Surrogate-model predictions

zinc-blende GaAs, nearest-neighbour configuration of Y on the Ga sublattice and C occupying one Ga site by ML-predicted HSE06 → complex binding energy for total charge -1 0.5 eV
baddeleyite-type HfO2, P_Hf-Zr_Hf pair by ML-predicted HSE06 → fixed-charge binding energy for P_Hf(-1) + Zr_Hf(0) → P_Hf–Zr_Hf(-1) 0.05 eV
wurtzite GaN, Si on N's site next to interstitial Cu by ML-estimated HSE06 → equilibrium binding energy at the conduction band's bottom 1.08 eV
α-quartz SiO2, carbon atom occupying a silicon site next to a lithium atom at an interstitial site by ML-HSE06 → stabilization energy of the pair in C_Si(0) + Li_i(-1) + e⁻ → C_Si–Li_i(-2) 2.4 eV
HfSiO4 (I41/amd), one H atom in an interstitial position and In substituting for Hf side by side by ML-estimated HSE06 → complex binding energy, In_Hf(-1) + H_i(-1) → In_Hf–H_i(-2) -0.36 eV
4H-SiC, Te substituting for C as a nearest neighbour of a single Si vacancy by surrogate HSE06 → energy released by the reaction Te_C(+2) + v_Si(-2) → Te_C–v_Si(0) 5.69 eV
zinc-blende SiGe (F-43m), first-neighbour pair formed by interstitial Cu and the F interstitial, an ordered alloy by ML-predicted HSE06 → binding energy, neutral complex from neutral partners 1.66 eV
2H-WSe2, Cu atom at an interstitial site beside substitutional W on the Se sublattice by estimated HSE06 → energy released by the reaction W_Se(0) + Cu_i(+1) → W_Se–Cu_i(+1) 0.09 eV